Properties predicted by machine learning for real and hypothetical materials:

Mg2HfO4 (space group C2/m), Ru on O's site, in the growth that favours it most
functional: ML-r²SCAN with HSE06 band edges
remark: further charges may be stable
formation energy (EF = Eg/2): 3.20 eV

HgGa2Se3 (space group P63/mmc), Se vacancy, in the growth that favours it most
functional: ML-r²SCAN with HSE06 band edges
remark: further charges may be stable
formation energy (EF = Eg/2): 1.50 eV

PrOCl (space group P4/nmm), interstitial hydrogen (H(i))
functional: an ML model of the study of a defect (r²SCAN+rVV10, against HSE06's band edges)
remark: further charges may be stable
defect formation energy (DFE) with EF at the center of the band gap, under defect-favoring growth conditions: 1.44 eV

BaZnO2 (space group P3_121), lanthanum replacing barium (La(Ba)), growth conditions giving the lowest defect formation energy
functional: ML-r²SCAN with HSE06 band edges
remark: further charges may be stable
formation energy (EF = Eg/2): -0.49 eV

Sr2CuO2Br (space group R-3m), O on Br's site, in the growth that favours it most
functional: ML-r²SCAN with HSE06 band edges
remark: further charges may be stable
formation energy (EF = Eg/2): 1.57 eV

Sc3TiRh4BiTe3 (space group P-43m), interstitial hydrogen (H(i))
functional: an ML model of the study of a defect (r²SCAN+rVV10, against HSE06's band edges)
remark: further charges may be stable
defect formation energy (DFE) with EF at the center of the band gap, under defect-favoring growth conditions: 1.73 eV

In2SnO5 (space group Cmcm), thulium replacing indium (Tm(In)), growth conditions giving the lowest defect formation energy
functional: ML-r²SCAN with HSE06 band edges
remark: further charges may be stable
formation energy (EF = Eg/2): 0.22 eV

Na2PdBr2Cl2 (space group Cmce), sulfur replacing chlorine (S(Cl))
functional: an ML model of the study of a defect (r²SCAN+rVV10, against HSE06's band edges, with one trapped carrier's self-interaction removed)
remark: further charges may be stable
defect formation energy (DFE) with EF at the center of the band gap, under defect-favoring growth conditions: 2.11 eV